Machine-learning estimates, not calculations

HfSiO4 in I41/amd, one Re atom in place of a host Hf atom immediately neighbouring the Sc-on-Hf substitution; estimated HSE06; binding energy of the -3 complex -0.5 eV
monoclinic HfO2, N on O's site next to interstitial K; ML-estimated HSE06 (remark: shallow levels aren't counted); energy of the +3/+2 transition above the valence band top 1.45 eV
InGaZnO4 in P2/m, K on Ga's site next to Zr on Ga's site, an ordered alloy; estimated HSE06 (remark: shallow levels aren't counted); ε(+1/0) − E_V 0.83 eV
α-Al2O3, P on the Al site paired with a Al vacancy with charge -1; ML-predicted r2SCAN; migration barrier 2.69 eV